formula & symmetry & theory & estimated minimum vertical gap between the valence and conduction bands [eV] \\
\hline
Li$_3$NbTe$_4$ (lithium niobium telluride) & I$\bar{4}$2m, No. 121 & ML-r2SCAN+rVV10 & 1.5 \\
Mg9Ti3CoAgO17 & P21 & ML-hybrid DFT (HSE06) & 3.1 \\
Gd$_6$PuMg$_{12}$Cu$_3$Au$_{12}$O$_{15}$ & R$\bar{3}$, No. 148 & ML-DFT (r2SCAN) & 0.5 \\
BaV$_2$PbO$_8$ (barium vanadium lead oxide) & Pbca, No. 61 & ML-DFT (r2SCAN) & 2.7 \\
Ca$_2$LaAlS$_5$ (calcium lanthanum aluminum sulfide) & Cmc2$_1$, No. 36 & ML-DFT (r2SCAN) & 2.5 \\
Ca4As2N2Se & I4 & ML-hybrid DFT (HSE06) & 1.4 \\
Sn2ZnSe3 & Imm2 & ML-GW (G0W0@r2SCAN) & 0.9 \\
In$_2$Ga$_3$BAs$_6$ & Pc, No. 7 & ML-hybrid DFT (HSE06) & 1.1 \\
Sr8Pb2Ta19Fe14Co7Sn5Sb16S8 & Imm2 & ML-DFT (r2SCAN) & 0.5 \\
ordered Ba$_{0.5}$Sr$_{0.5}$Br$_2$ & P2/c, No. 13 & ML-r2SCAN+rVV10 & 5.1 \\
CoIr2ZrO6 & Imma & ML-r2SCAN+U & 0.8 \\
AgGaTeS & C2/c & ML-hybrid DFT (HSE06) & 1.6 \\